Rough figures, taken from calculations and perturbed at random

ferroelectric orthorhombic HfO₂, Y_Hf-Hᵢ by approximate HSE06 → complex binding energy (> 0 is attractive) for (Y_Hf–Hᵢ)[0] formed from Y_Hf[-] + Hᵢ[+] 0.61 eV